A (111)-oriented surface of cubic pyrochlore Ca2Nb2O7 was studied in ML-r2SCAN, where its specific surface energy equals 1.35 J/m^2.

Within ML-r2SCAN with HSE06 band edges, CdSe(0001) with a Ti2Ga overlayer (remark: this method failed a lab check) is found to have an E_c − E_F at the interface of -0.55 eV.

Within ML-r2SCAN+rVV10, amorphous Al79Sr14Lu7 oxynitride with 11% N (remark: a learned potential made the glass) is found to have a mass density (ρ) of 3.83 g/cm^3.

Within ML-r2SCAN, TaTi6AlFeC6 (space group P-6m2, #187) is found to have an estimated VBM–CBM gap of 0.00 eV.

Within ML-r2SCAN+rVV10, single-layer MoTe2/Pd(110) is found to have an unrelaxed interfacial cleavage energy of 1.70 J/m^2.

Within ML-r2SCAN with HSE06's shift, a-TiO2–Ta2O5–Al2O3 (73.4 mol% TiO2, 15.8 mol% Ta2O5, 10.8 mol% Al2O3) (remark: a learned potential made the glass; this method failed a lab check) is found to have an estimated Tauc gap of 4.18 eV.

Iridium vacancy diffusion in IrCu (space group R-3m, #166) (path: the easiest) was studied in ML-r2SCAN on a learned potential's paths, where its activation energy for migration equals 2.15 eV.

Within ML-r2SCAN+rVV10 with HSE06 band edges, CdF2(110)/GaSb(110) is found to have a band offset VBM(film) − VBM(substrate) of -5.04 eV.

Within ML-r2SCAN+rVV10, the Rh(001)–LaOBr(001) interface (remark: this method failed a lab check) is found to have a work of separation of 0.74 J/m^2.

Within ML-r2SCAN, Mg6ZnAlSbTe7 (space group Pma2, #28) is found to have an optical dielectric constant calculated with r2SCAN of 5.89.

Within ML-HSE06 + spin-orbit coupling, the interface of In0.375Ga0.625As0.875Sb0.125 with In0.8125Ga0.1875P0.75Sb0.25 grown on InP0.875Sb0.125(110) (remark: this method failed a lab check) is found to have a band offset CBM(second layer) − CBM(first layer) of 0.33 eV.

MnZr2Ga2 (space group P4/mbm, #127) was studied in ML-r2SCAN, where its G-modulus equals 75 GPa.